Machine-learning estimates, not calculations

P63/mmc Ti(10-11) on Pnma LaRhO3(110) by ML-predicted r2SCAN+rVV10 (remark: this method failed a lab check: work of separation) -> ideal work of separation 5.55 J m-2
Rh(111)/Ti-ended Ti2AlC(0001) (211 MAX type) by ML-predicted r2SCAN+rVV10 (remark: this method has passed no lab check, and failed one on pairs that react) -> ideal work of separation 6.13 J m-2
monoclinic TaSb2(10-1)/orthorhombic TiGe2(111) by ML-predicted r2SCAN+rVV10 -> ideal work of separation 1.36 J m-2
P63/mmc Nb2AlC(0001) on Pnma Ir2Si(010) by ML-predicted r2SCAN+rVV10 -> ideal work of separation 5.94 J m-2
rock-salt ErAs(100)/cubic LuMg(100) by ML-predicted r2SCAN+rVV10 -> ideal work of separation 1.92 J m-2
cubic RbGeI3(100)/cubic LiBr(100) by ML-predicted r2SCAN+rVV10 -> ideal work of separation 0.18 J m-2
B2 PrMg(111)/hexagonal WN(10-10) by ML-predicted r2SCAN+rVV10 -> ideal work of separation 2.65 J m-2
rock-salt LiF(100)/tetragonal BiOCl(001) by ML-predicted r2SCAN+rVV10 -> ideal work of separation 0.21 J m-2